# Learned estimates of DFT results (not calculations)

monoclinic SbBSe3O9 (#14) by ML-r2SCAN shifted to the HSE06 gap -> optical constant n at 589 nm 1.88
hexagonal LiBa2AgAs2 (#187) by ML-r2SCAN+rVV10 shifted to the HSE06 gap -> optical constant n at 589 nm 3.96
orthorhombic Ba2Rb6MnTi7O22 (#35) by ML-r2SCAN+U shifted to the HSE06 gap -> optical constant n at 589 nm 2.14
orthorhombic BaNa2CuBr4 (#63) by ML-r2SCAN+rVV10 shifted to the HSE06 gap -> optical constant n at 589 nm 1.88
Ba2HCl2F (P-4m2) by ML-r2SCAN shifted to the HSE06 gap -> optical constant n at 589 nm 1.77
Ag2TaSbO6 (Pbca) by ML-r2SCAN+rVV10 shifted to the HSE06 gap -> optical constant n at 589 nm 2.20
orthorhombic lithium hydrogen selenite (LiHSeO3) (#19) by ML-r2SCAN shifted to the HSE06 gap -> optical constant n at 589 nm 1.69
triclinic AgMgF6 (#2) by ML-r2SCAN shifted to the HSE06 gap -> optical constant n at 589 nm 2.23